Estimates, from a fitted model

For each compound: ML-estimated Debye temperature [K]; ML-estimated highest phonon frequency [cm-1]; ML-estimated volume per atom [Å³ per atom]
AlC₂Sc₂ 657, 741, 13.31
Cr₀.₃₇V₂.₆₃Ga 438, 314, 13.85
Mg₂BPd₃ 296, 545, 14.04
KCu3Re4O12 (Im-3) 455, 729, 11.22
Mo₅P₀.₉₆B₂.₀₄ 498, 595, 12.23
GaNd₄Sb₇Te₉S₉ 193, 299, 28.1
CaGeP 351, 372, 22.6
GdPPt₃ 223, 328, 17.16
Mn₆CdSn₆ 296, 236, 18.66
La₄CdOs 160, 168, 30.6
Sm₀.₈Y₀.₂Br₃ 161, 200, 30.4
BaMgHo6H12O17 409, 2724, 9.95
H₄Pb₀.₈Ag₀.₂C₃BrN₃O₃ 229, 3491, 12.74
TmSi₃Pd (I4mm, No. 107) 371, 400, 17.07
Ta₀.₂₉W₀.₇₁ 345, 223, 16.44
Pb₀.₉₈Mn₀.₀₂S 187, 72.0, 26.0
Cs₂CoO₂ 166, 598, 24.6
Gd₆Fe₂₃ (Fm-3m, No. 225) 330, 298, 15.13
Ce₃In₄Al₃ 239, 273, 25.1
CePt₁.₅Si₀.₅ 205, 289, 20.2
YFe2Sb2S2O4 301, 618, 16.58
Al6Mo6C 422, 619, 14.35
SrRh₂Ge₀.₅Si₁.₅ 337, 382, 17.91
Ti3AlZnN 543, 591, 13.75